Properties predicted by machine learning for known or invented materials.

| Formula | Functional | Remark | ΔE_form [eV per atom] |
|---|---|---|---|
| melt-quenched amorphous C:H (29 at.% H, density 2.417 g/cm³) | ML-r2SCAN+rVV10 | a learned potential made the glass | 0.34 |